# Output of a DFT surrogate for materials that may not exist (not first-principles results)

ML-r²SCAN predicts that amorphous Y–B (50 at.% Y and 50 at.% B, density 2.482 g/cm³) (remark: a learned potential made the glass) has a static dielectric constant of 16.